# Machine-learning estimates

With ML-r2SCAN with HSE06 band edges, we obtain for a film of Sn on GaN (0001) (remark: this method failed a lab check) a hole barrier height of 2.35 eV.

With ML-r2SCAN with HSE06 band edges, we obtain for a film of Ni$_2$B on CdS (0001) (remark: this method failed a lab check) a hole barrier height of 2.01 eV.

Calculations on a film of Ti$_3$Cu$_4$ on CdS (10$\bar{1}$0) with ML-r2SCAN with HSE06 band edges (remark: this method failed a lab check) yield a hole barrier height of 2.07 eV.

With ML-r2SCAN with HSE06 band edges, we obtain for TiAl on AlN(0001) (remark: this method failed a lab check) a hole barrier height of 2.96 eV.

Calculations on a film of Mo$_3$Ge on InGaAs$_2$ (001) with ML-r2SCAN with HSE06 band edges (remark: this method failed a lab check) yield a hole barrier height of 0.52 eV.

With ML-r2SCAN with HSE06 band edges, we obtain for Ti3Ir on N-terminated diamond(001) (remark: this method failed a lab check) a hole barrier height of 1.81 eV.

With ML-r2SCAN with HSE06 band edges, we obtain for a film of ScCu$_2$Ga on 6H-SiC (000$\bar{1}$) (remark: this method failed a lab check) a hole barrier height of 1.73 eV.

With ML-r2SCAN with HSE06 band edges, we obtain for MgIn on diamond(110) (remark: this method failed a lab check) a hole barrier height of 1.04 eV.

With ML-r2SCAN with HSE06 band edges, we obtain for a film of WNi$_4$ on Ge (110) (remark: this method failed a lab check) a hole barrier height of 0.08 eV.

With ML-r2SCAN with HSE06 band edges, we obtain for a film of ScNi$_2$Ga on β-Ga$_2$O$_3$ ($\bar{2}$01) (remark: this method failed a lab check) a hole barrier height of 4.52 eV.

With ML-r2SCAN with HSE06 band edges, we obtain for a film of ScSe on AlGaN$_2$ (0001) (remark: this method failed a lab check) a hole barrier height of 3.13 eV.

Calculations on a film of In on N-terminated diamond (001) with ML-r2SCAN with HSE06 band edges (remark: this method failed a lab check) yield a hole barrier height of 1.88 eV.

With ML-r2SCAN with HSE06 band edges, we obtain for Hf5Si3 on 3C-SiC(001) (remark: this method failed a lab check) a hole barrier height of 1.83 eV.

Calculations on a film of IrGe on AlN (000$\bar{1}$) with ML-r2SCAN with HSE06 band edges (remark: this method failed a lab check) yield a hole barrier height of 2.82 eV.

With ML-r2SCAN with HSE06 band edges, we obtain for PdCu on c-BN(001) (remark: this method failed a lab check) a hole barrier height of 2.29 eV.

Calculations on YH2 on CdSe(000-1) with ML-r2SCAN with HSE06 band edges (remark: this method failed a lab check) yield a hole barrier height of 1.64 eV.

With ML-r2SCAN with HSE06 band edges, we obtain for a film of ZrCu$_5$ on Ga$_2$AsSb (001) (remark: this method failed a lab check) a hole barrier height of 0.40 eV.

Calculations on a film of IrSn$_2$ on AlGaN$_2$ (000$\bar{1}$) with ML-r2SCAN with HSE06 band edges (remark: this method failed a lab check) yield a hole barrier height of 1.51 eV.

With ML-r2SCAN with HSE06 band edges, we obtain for Nb3Sn on Ge(110) (remark: this method failed a lab check) a hole barrier height of 0.10 eV.

Calculations on a film of GdSi$_2$ on ZnO (000$\bar{1}$) with ML-r2SCAN with HSE06 band edges (remark: this method failed a lab check; 4f levels left out) yield a hole barrier height of 2.42 eV.

Calculations on PdAs2 on CdS(0001) with ML-r2SCAN with HSE06 band edges (remark: this method failed a lab check) yield a hole barrier height of 1.74 eV.

Calculations on a film of ZrSi$_2$ on ZnO (0001) with ML-r2SCAN with HSE06 band edges (remark: this method failed a lab check) yield a hole barrier height of 3.34 eV.

Calculations on a film of ScZn on AlGaAs$_2$ (110) with ML-r2SCAN with HSE06 band edges (remark: this method failed a lab check) yield a hole barrier height of 1.09 eV.

Calculations on NiZn on AlP(001) with ML-r2SCAN with HSE06 band edges (remark: this method failed a lab check) yield a hole barrier height of 1.56 eV.